These calculated values have been blurred a little, so none is exact.

For a substitutional Sb impurity (Ge or Si site) at the Si0.5Ge0.5-on-Si(001) interface (0.84×10¹⁴/cm²) (remark: the alloy is an ordered stand-in), the interfacial segregation energy relative to bulk Si0.5Ge0.5 expected from approximate r²SCAN is -0.11 eV.
For the Ti(Mg)–N(O) center in B1 MgO, we find the approximate HSE association energy ((N(O)–Ti(Mg))^{••} from N(O)^{×} + Ti(Mg)^{••}, positive if bound) to be 0.0 eV.
Evaluating the (-/+) CTL above the VBM for the Cu(i)–Zr(Si) center in quartz (SiO2) (No. 154) (remark: the host may rearrange around Zr_Si–Cu_i(-1)) with approximate PBE0 gives about 5.84 eV.
Note that the approximate r²SCAN 3D migration barrier for Re migration by the vacancy mechanism in W (Im-3m, bcc, on W's site, paired with a vacancy of W) (remark: The final single points moved r2SCAN's barrier by +0.27 eV, so it depends on the k-points, or on which electronic state a run finds) is about 1.69 eV.
Applied to the Ag (111)/Nb2O5 (100) (B-type pentoxide type) interface (remark: this method failed a lab check: a work of adhesion's change between two substrates), approximate r²SCAN+rVV10 gives the work of separation W_sep as about 1.2 J m⁻².
In approximate HSE, the (+/2+) CTL below the CBM associated with the Zr(La)–Al(La) center in hexagonal La2O3 (remark: the host may rearrange around Al_La–Zr_La(+2)) is 3.9 eV.
For Ag migration by the interstitial mechanism in Y2O3 (Ia-3, bixbyite, charge +1), the 3D migration barrier at the approximate HSE level of theory is about 0.91 eV.
The predicted association energy (neutral defects, positive if bound) for the Mn(i)–Ga(Si) center in diamond cubic Si (No. 227), using approximate HSE, is about 1.6 eV.
Evaluating the interfacial segregation energy relative to bulk In0.25Ga0.75N for the Mn-for-Ga or Mn-for-In substitution at the heterointerface of In0.25Ga0.75N on (0001)-oriented GaN (2.85×10¹⁴/cm²) (remark: a nearly equal site gives another shift) with approximate HSE gives about 0.1 eV.
